Surrogate-model predictions

estimated hybrid DFT (HSE06) predicts that Ca on La's site next to I on O's site in hexagonal La2O3 (P-3m1) has a binding energy for neutral defects (positive = bound) of 5.07 eV. surrogate hybrid DFT (HSE06) gives Cr_i–La_Ga in wurtzite GaN (P63mc) a binding energy for (La_Ga-Cr_i)^+ from La_Ga^0 + Cr_i^+ (positive = bound) of 0.3 eV.